Estimates, from a fitted model

Each compound, then its ML-estimated volume per atom [Å³/atom]
K₂Li₃CO₄F [No. 11]: 12.89
YBeSiP3: 18.41
Y₃GaNiS₇: 20.2
NdSb₀.₉₆Y₀.₀₄Te: 29.2
MgIn₂SnAs₃.₆P₀.₄ [No. 121]: 27.2
RbCSeO₃F₃: 16.08
Cd0.96Mg0.04Al2S4: 22.5
Ga₈FeH₃O₂: 13.88
CSN: 17.87
Rb₃K₄LiH₈: 22.9
Bi2VNCl14: 27.5
RbRu₁₀: 15.54
Pd3Pb5: 22.6
Si2BH7N4OF4: 9.63
Rb₃YV₂O₈: 17.56
KRb₂In₀.₃Al₀.₇F₆: 17.04